Estimated by a model fitted to DFT

* β-W(100) deposited on bcc V(110): surrogate r2SCAN+rVV10 work of separation per unit area 6.04 J m⁻²
* tetragonal MoO2(101) deposited on orthorhombic Ni3B(010): surrogate r2SCAN+rVV10 work of separation per unit area 2.84 J m⁻²